Estimated by a model fitted to DFT

Q: What does ML-estimated r²SCAN+rVV10 give for a film of cubic TaN(100) on TiGe2(010)?
A: The work of separation is 2.07 J/m².

Q: What does ML-estimated r²SCAN+rVV10 give for P4/mmm NbIr(100) on Pbam Y4C5(100)?
A: The work of separation is 2.99 J/m².

Task: estimate the ML-estimated r²SCAN+rVV10 result for CuPd(110) on RhSi(110) (FeSi structure) (remark: this method has passed no lab check, and failed one on pairs that react).
Answer: work of separation 3.38 J/m²

Task: estimate the ML-estimated r²SCAN+rVV10 result for P42/mnm TiO2(101) on P42/mnm GeO2(110).
Answer: work of separation 1.05 J/m²

Task: estimate the ML-estimated r²SCAN+rVV10 result for C2/m TaSb2(001) on Fm-3m Pd(111).
Answer: work of separation 4.13 J/m²

Q: What does ML-estimated r²SCAN+rVV10 give for the Cr(110)/HfO2(210) (polar orthorhombic hafnia type) interface (remark: this method failed a lab check: a work of adhesion's change between two substrates)?
A: The work of separation is 1.74 J/m².

Q: What does ML-estimated r²SCAN+rVV10 give for Fm-3m LiF(100) on R-3m CuGaO2(01-12)?
A: The work of separation is 0.41 J/m².

Q: What does ML-estimated r²SCAN+rVV10 give for a film of Ba3SnO(110) on LaMg(110)?
A: The work of separation is 0.83 J/m².

Q: What does ML-estimated r²SCAN+rVV10 give for a film of TiTe2(0001) on BAs(110) (remark: this method failed a lab check: work of separation)?
A: The work of separation is 0.31 J/m².

Task: estimate the ML-estimated r²SCAN+rVV10 result for a film of tetragonal MoO2(001) on Ba2HfS4(001) (remark: this method failed a lab check: work of separation).
Answer: work of separation 1.33 J/m²

Task: estimate the ML-estimated r²SCAN+rVV10 result for a film of NbIr3(100) on Sr4P2O(001) (remark: this method failed a lab check: work of separation).
Answer: work of separation 1.96 J/m²

Q: What does ML-estimated r²SCAN+rVV10 give for the In(101)/TiAl-terminated antiperovskite-structured Ti3AlC(111) interface (remark: this method has passed no lab check, and failed one on pairs that react)?
A: The work of separation is 2.5 J/m².

Task: estimate the ML-estimated r²SCAN+rVV10 result for a film of InGaO3(0001) on ZnO(11-20).
Answer: work of separation 1.79 J/m²

Task: estimate the ML-estimated r²SCAN+rVV10 result for the Ca(001)/CrB-structured TaB(111) interface (remark: this method has passed no lab check, and failed one on pairs that react).
Answer: work of separation 2.18 J/m²

Task: estimate the ML-estimated r²SCAN+rVV10 result for a film of Pt(111) on LaPd3(111).
Answer: work of separation 3.46 J/m²

Task: estimate the ML-estimated r²SCAN+rVV10 result for a film of InN(11-20) on Rb2PtS2(011).
Answer: work of separation 0.6 J/m²